# Values estimated by a neural network (not calculations)

## CuNaF<sub>3</sub> (space group P2<sub>1</sub>/c), (10-2) face, from the bulk band edges
ML-HSE06 results
ionization energy: 7.48 eV

## Mg<sub>2</sub>LaC<sub>3</sub>O<sub>9</sub>F (space group P2<sub>1</sub>/m), (001) face, from the bulk band edges
ML-HSE06 results
ionization energy: 8.34 eV

## Ca<sub>5</sub>BaO<sub>6</sub> (space group C2/m), (10-1) face, from the bulk band edges
ML-HSE06 results
ionization energy: 4.54 eV

## SnRb<sub>4</sub>CsP<sub>3</sub> (space group Cc), (010) face, from the bulk band edges
ML-HSE06 results
ionization energy: 2.23 eV

## Zn<sub>3</sub>Sr<sub>4</sub>F<sub>14</sub> (space group P-62m), (11-21) face, from the bulk band edges
ML-HSE06 results
ionization energy: 9.22 eV

## Al<sub>2</sub>BaO<sub>4</sub> (space group Pnma), (010) face, from the bulk band edges
ML-r2SCAN results
ionization energy: 4.88 eV

## RaBa<sub>3</sub>F<sub>8</sub> (space group I-4m2), (001) face, from the bulk band edges
ML-HSE06 results
ionization energy: 7.88 eV

## InTaO4 (space group P2/c), (010) surface, from the bulk band edges
ML-r2SCAN results
ionization energy: 7.31 eV

## olivine-type Ca<sub>2</sub>GeS<sub>4</sub>, (100) face, from the bulk band edges
ML-r2SCAN+rVV10 results
ionization energy: 6.92 eV

## Mo<sub>2</sub>Ba<sub>3</sub>O<sub>9</sub> (space group C2/c), (10-2) face, from the bulk band edges
ML-HSE06 results
ionization energy: 7.01 eV

## Zn3Al2O6 (space group I4/mmm), (001) surface, from the bulk band edges
ML-r2SCAN results
ionization energy: 5.62 eV

## RhBiBa<sub>2</sub>Se<sub>5</sub> (space group Cmc2<sub>1</sub>), (100) face, from the bulk band edges
ML-r2SCAN+rVV10 results
ionization energy: 4.46 eV

## SnNaF<sub>5</sub> (space group C2/c), (22-1) face, from the bulk band edges
ML-r2SCAN results
ionization energy: 10.11 eV

## Ga<sub>2</sub>NiO<sub>4</sub> (space group P2<sub>1</sub>/m), (001) face, from the bulk band edges
ML-HSE06 results
ionization energy: 7.62 eV

## Ca<sub>2</sub>GeN<sub>2</sub> (space group P2<sub>1</sub>/c), (101) face, from the bulk band edges
ML-HSE06 results
ionization energy: 2.95 eV

## HgRb<sub>2</sub>F<sub>5</sub> (space group C2/c), (20-1) face, from the bulk band edges
ML-r2SCAN results
ionization energy: 6.46 eV